Surrogate-model predictions

| Compound | Symmetry | System | Theory | Remark | Result |
|---|---|---|---|---|---|
| α-quartz silicon dioxide | P3_221 | Ca dopant on a Si site next to a F dopant on an O site | ML-hybrid DFT (HSE06) | shallow levels aren't counted | transition level above valence band (0/-1) 2.09 eV |
| alpha-beryllia | - | C dopant on an O site next to an O vacancy | surrogate hybrid DFT (HSE06) | shallow levels aren't counted | transition level above valence band (-2/-4) 9.2 eV |
| MgO | Fm-3m | Sc on Mg's site next to interstitial Ni | ML-hybrid DFT (HSE06) | shallow levels aren't counted | transition level above valence band (+3/+2) 1.63 eV |
| w-aluminum nitride | - | Mn dopant on an Al site next to a K interstitial | ML-hybrid DFT (HSE06) | shallow levels aren't counted | transition level above valence band (+2/+1) 0.73 eV |
| 3C-silicon carbide | - | Ga dopant on a C site next to a Na interstitial | surrogate hybrid DFT (HSE06) | shallow levels aren't counted | transition level above valence band (+2/+1) 0.22 eV |
| monoclinic zirconium dioxide | - | Ba dopant on a Zr site next to a Sr dopant on a Zr site | ML-estimated hybrid DFT (HSE06) | shallow levels aren't counted | transition level above valence band (-2/-4) 2.21 eV |
| c-silicon | - | Cu interstitial next to an O interstitial | estimated hybrid DFT (HSE06) | shallow levels aren't counted | transition level above valence band (+1/0) 1.07 eV |
| cubic yttria | - | Ca dopant on an Y site next to a P dopant on an Y site | ML-hybrid DFT (HSE06) | shallow levels aren't counted | transition level above valence band (-1/-3) 4.94 eV |
| wurtzite GaN | P63mc | Mn on Ga's site next to Zn on Ga's site | surrogate hybrid DFT (HSE06) | shallow levels aren't counted | transition level above valence band (0/-1) 1.33 eV |
| HfZrO4 (HZO) | Pc | In dopant on a Zr site next to an O vacancy, an ordered alloy | surrogate hybrid DFT (HSE06) | shallow levels aren't counted | transition level above valence band (-1/-2) 5.19 eV |
| 2H-MoS2 | P63/mmc | Ni on Mo's site next to Zn on Mo's site | surrogate hybrid DFT (HSE06) | shallow levels aren't counted | transition level above valence band (-1/-2) 0.68 eV |
| hexagonal lanthana | - | Lu dopant on a La site next to a Mn interstitial | ML-predicted hybrid DFT (HSE06) | shallow levels aren't counted | transition level above valence band (+3/+2) 2.19 eV |
| rutile GeO2 | P42/mnm | Ca on Ge's site next to a vacancy of O | ML-predicted hybrid DFT (HSE06) | shallow levels aren't counted | transition level above valence band (+1/0) 0.63 eV |
| alpha-aluminum oxide | - | Fe dopant on an Al site next to a Sc dopant on an Al site | surrogate hybrid DFT (HSE06) | shallow levels aren't counted | transition level above valence band (+2/+1) 0.48 eV |